| formula | space group | system | method | remark | result |
|---|---|---|---|---|---|
| monoclinic Sr2RhF8 (20-3) surface | No. 12 | from the bulk band edges | ML-r²SCAN | - | ionization energy 7.6 eV |
| amorphous Ge80Si8Pb8Mg4 oxide | - | - | ML-r2SCAN with HSE06's shift | a learned potential made the glass; this method failed a lab check | estimated Tauc gap 4.6 eV |
| monoclinic AuTiF6 | No. 12 | - | ML-PBEsol+U | - | static permittivity 11 |
| monoclinic Sr2La(CO3)3F (100) surface | No. 11 | from the bulk band edges | ML-r²SCAN | - | ionization energy 6.3 eV |
| a-(SiO2)0.636(Na2O)0.121(SrO)0.208(Y2O3)0.035 | - | - | ML-r2SCAN+rVV10 | a learned potential made the glass | density 3.0 g/cm³ |
| cubic Ba2AlNbO6 | No. 225 | Ir_Nb | ML-HSE | further charges may be stable | transition level above valence band (+1/0) 0.8 eV |
| Cu3Au(111) bonded to NaCl(110) | - | - | ML-r2SCAN+rVV10 | this method failed a lab check | work of separation 0.5 J/m² |
| tetragonal Ca6CrAg2Sn3Ru3 | No. 115 | - | ML-r²SCAN | - | plasma frequency 2.5 eV |